SrTiF6 (No. 166) features an ML-estimated lattice constant a of 7.2 ångströms.
Mn3GeHg (No. 221)? ML-estimated lattice constant a is 0.4906 nm.